Surrogate-model predictions

{"formula": "CuAu-I ordered InGaAs2", "sg": "P-4m2", "case": "Re on Ga's site next to Sb on In's site, an ordered alloy", "xc": "ML-predicted HSE06 hybrid DFT", "binding energy (isolated defects minus complex) for (Re_Ga-Sb_In) (q = +2) formed from Re_Ga (q = 0) + Sb_In (q = +2) [eV]": 0.07}
{"formula": "wurtzite aluminium nitride", "sg": "P6_3mc", "case": "Se-on-N substitution neighboring a Hf-on-Al substitution", "xc": "ML-HSE06 hybrid DFT", "remark": "shallow levels aren't counted", "trap level Et − Ev (0/−) [eV]": 5.42}
{"formula": "orthorhombic yttrium(III) fluoride", "sg": "Pnma", "case": "Sb_i migration, -1 charge state", "xc": "ML-r2SCAN meta-GGA", "migration barrier [eV]": 0.6}
{"formula": "ferroelectric orthorhombic hafnium(IV) oxide", "case": "O self-interstitial neighboring an O-on-Hf antisite", "xc": "ML-predicted HSE06 hybrid DFT", "remark": "shallow levels aren't counted", "trap level Et − Ev (0/2−) [eV]": 2.11}
{"formula": "α-aluminum(III) oxide", "sg": "R-3c", "case": "O self-interstitial neighboring Ni in an interstitial position", "xc": "surrogate HSE06 hybrid DFT", "binding energy (isolated defects minus complex) for (Ni_i-O_i) (q = +1) formed from Ni_i (q = +1) + O_i (q = 0) [eV]": 0.72}
{"formula": "fcc gold", "sg": "Fm-3m", "case": "vacancy-mediated Cd diffusion on the Au sublattice", "xc": "ML-predicted r2SCAN meta-GGA", "migration barrier [eV]": 0.81}
{"formula": "zinc-blende ZnSe", "sg": "F-43m", "case": "Zr_i migration, +1 charge state", "xc": "ML-predicted HSE06 hybrid DFT", "migration barrier [eV]": 1.42}
{"formula": "B4 zinc monoxide", "case": "Se-on-O substitution neighboring a Ga-on-Zn substitution", "xc": "ML-estimated HSE06 hybrid DFT", "binding energy (isolated defects minus complex) for neutral defects [eV]": -0.05}
{"formula": "beta-gallium sesquioxide", "case": "Ni in an interstitial position neighboring the Ga self-interstitial", "xc": "surrogate HSE06 hybrid DFT", "binding energy (isolated defects minus complex) for (Ga_i-Ni_i) (q = +3) formed from Ga_i (q = +3) + Ni_i (q = 0) [eV]": 0.33}
{"formula": "rhombohedral perovskite lanthanum aluminium oxide", "case": "Si-on-Al substitution neighboring a Na-on-La substitution", "xc": "ML-HSE06 hybrid DFT", "remark": "shallow levels aren't counted", "trap level Et − Ev (+/0) [eV]": 0.29}
{"formula": "diamond cubic elemental silicon", "sg": "Fd-3m", "case": "Au on a lattice site neighboring Au on a lattice site", "xc": "ML-HSE06 hybrid DFT", "binding energy (isolated defects minus complex) for (Au_Si-Au_Si) (q = -1) formed from Au_Si (q = -1) + Au_Si (q = 0) [eV]": 1.57}
{"formula": "InGaZnO4", "sg": "P2/m", "case": "In on Zn's site next to Re on Zn's site, an ordered alloy", "xc": "ML-estimated HSE06 hybrid DFT", "binding energy (isolated defects minus complex) for (In_Zn-Re_Zn) (q = +3) formed from In_Zn (q = +1) + Re_Zn (q = +2) [eV]": -0.61}
{"formula": "rock-salt zirconium(III) nitride", "sg": "Fm-3m", "case": "vacancy-mediated Ru diffusion on the N sublattice", "xc": "ML-r2SCAN meta-GGA", "migration barrier [eV]": 3.95}
{"formula": "ZnTe", "sg": "F-43m", "case": "Ru migration by the interstitial mechanism, zinc-blende, charge +2", "xc": "estimated r2SCAN meta-GGA", "migration barrier [eV]": 1.05}
{"formula": "4H-carborundum", "sg": "P6_3mc", "case": "vacancy-mediated Ni diffusion on the Si sublattice, +1 charge state", "xc": "estimated r2SCAN meta-GGA", "migration barrier [eV]": 4.53}
{"formula": "rutile germanium(IV) oxide", "sg": "P4_2/mnm", "case": "C in an interstitial position neighboring a F-on-O substitution", "xc": "ML-estimated HSE06 hybrid DFT", "remark": "shallow levels aren't counted", "trap level Et − Ev (3+/2+) [eV]": 1.72}